Estimates, from a fitted model

Columns: ML-estimated Debye temperature [K]; ML-estimated coefficient of thermal conductivity [W/(m K)]; ML-estimated highest optical phonon frequency [wavenumbers]
Ir0.55Ru0.45 [Pm-3n] = 460 91 220
La4I3 = 150 3.57 140
Hf0.44Nb0.6Mn1.06P0.9 = 440 8.6 450
Ag2Ga2Nd = 260 27.6 220
MnBa = 140 2.36 190
Cr0.54Pt0.46Te2 = 200 3.04 220
BiFeMn = 220 6.3 230
Os2Er = 270 10.6 260